Approximate values from a learned model for possibly hypothetical materials:

When Pna21 BeSiN2(100) on Pnma SrV2O6(100) is calculated with ML-r2SCAN+rVV10 (remark: this method failed a lab check), the W_sep is 0.81 J/m².
When S on Mg's site in MgS (R3m) is calculated with ML-HSE06 (remark: further charges may be stable), the trap level Et − Ev (+1/0) is 1.24 eV.